Compound	Space group	Theory	Result
MgHg3In2	P-6m2	ML-r²SCAN	formation energy -0.03 eV per atom
NaMgMoO4(OH)	Pnma	ML-r²SCAN	formation energy -2.23 eV per atom
NaLaTe2	R-3m	ML-r²SCAN+rVV10	formation energy -1.64 eV per atom
titanium containing dissolved rhodium at 550 kelvin	-	ML-r²SCAN	free energy of segregation to grain boundaries -0.51 eV